Calculated results with some random noise added

formula	symmetry	case	method	remark	result
cassiterite (SnO2)	-	H interstitial directly beside the Zn_Sn substitutional defect	approximate HSE06	-	0/-1 charge-state transition energy above the VBM 1.36 eV
monoclinic HfO2	-	vacancy on the O sublattice in the first coordination shell of substitutional Mg on the Hf site	approximate HSE06	-	thermodynamic -1/-2 level above the valence band 4.63 eV
low quartz (SiO2)	-	As on Si's site next to As on Si's site	approximate HSE06	the host may rearrange around As_Si–As_Si(0); the host may rearrange around As_Si–As_Si(-2)	ε(0/-2) referenced to the valence band edge 4.9 eV
HfZrO4	Pc	Sc in place of one Hf atom next to substitutional Sc on the Hf sublattice, an ordered alloy	approximate HSE06	-	E(0/-2) − E_VBM 1.36 eV
monoclinic ZrO2	P21/c	C on O's site next to Si on Zr's site	approximate HSE06	-	+4/+3 thermodynamic level (from VBM) 2.51 eV
wurtzite GaN	-	As_N substitutional defect and the V_N defect on neighbouring sites	approximate HSE06	-	thermodynamic 0/-1 level above the valence band 3.05 eV
monoclinic Ga2O3	-	N_O-Ga_i complex	approximate HSE06	N_O–Ga_i(+4) may not be converged	(+4/+2) level measured from the valence band maximum 0.48 eV
zinc-blende SiGe	F-43m	P_Ge-P_Si pair, an ordered alloy	approximate HSE06	P_Ge–P_Si can rearrange into a lower defect	transition level above valence band (+1/0) 0.84 eV
zinc-blende InP	-	nearest-neighbor pair of a H atom at an interstitial site and a H interstitial	approximate HSE06	-	+2/0 charge-state transition energy above the VBM 0.31 eV
bulk hexagonal BN	-	B at a site normally held by N immediately neighbouring Be substituting for B	approximate HSE06	B_N–Be_B(+3) may not be converged; B_N–Be_B(+1) may not be converged	transition level above valence band (+3/+1) 1.14 eV
α-Al2O3	-	substitutional Ga on the Al sublattice next to Mg substituting for Al	approximate HSE06	-	ε(+1/0) − E_V 0.32 eV
In0.5Ga0.5As, with In and Ga in alternate (001) planes (the real alloy is mostly random)	-	single H interstitial adjacent to a single Te atom replacing As	approximate HSE06	the host may rearrange around Te_As–H_i(0)	thermodynamic +2/0 level above the valence band 0.37 eV
Si-I	-	Au on Si's site next to B on Si's site	approximate HSE06	-	position of the 0/-1 level above the VBM 1.34 eV
4H-SiC	P63mc	boron substituting for silicon next to chlorine on the carbon site	approximate HSE06	-	location of ε(0/-1) above the valence band edge 3.17 eV
fluorite CaF2	-	Na_Ca-V_Ca complex	approximate HSE06	Na_Ca–v_Ca(-3) may not be converged	thermodynamic charge transition level (-2/-3) from the valence band 2.89 eV
hexagonal La2O3	-	N on O's site	approximate HSE06	the host may rearrange around N_O(+2)	transition level above valence band (+2/0) 2.08 eV
rhombohedral LaAlO3	-	complex of Sr substituting for La and a missing La atom	approximate HSE06	Sr_La–v_La(-2) has rearranged away from the named sites; the host may rearrange around Sr_La–v_La(-2)	transition level above valence band (-2/-3) 1.08 eV
wurtzite AlN	-	complex of one Be atom in place of a host Al atom and Zr on the Al sublattice at nearest-neighbour separation	approximate HSE06	-	position of the 0/-1 level above the VBM 5.29 eV
ZB GaAs	-	B_Ga-Cu_Ga pair	approximate HSE06	-	ε(-1/-2) referenced to the valence band edge 0.16 eV
bixbyite In2O3	Ia-3	C on O's site next to Zr on In's site	approximate HSE06	the host may rearrange around C_O–Zr_In(+5); C_O–Zr_In(+5) may not be converged; C_O–Zr_In(+2) has rearranged away from the named sites	transition level above valence band (+5/+2) 1.71 eV
zinc-blende ZnS	-	vacant Zn site next to a vacancy on the Zn site	approximate HSE06	v_Zn–v_Zn(+1) can rearrange into a lower defect; the host may rearrange around v_Zn–v_Zn(+1); v_Zn–v_Zn(0) can rearrange into a lower defect; v_Zn–v_Zn can rearrange into a lower defect	+1/0 ionization level above the VBM 0.53 eV
crystalline InGaZnO4, with Ga and Zn ordered in rows	-	nearest-neighbor pair of Zn substituting for Ga and a Hf_In substitution	approximate HSE06	-	transition level above valence band (+1/0) 0.38 eV
ZrSiO4	I41/amd	Al on Si's site next to a vacancy of O	approximate HSE06	-	transition level above valence band (0/-1) 4.57 eV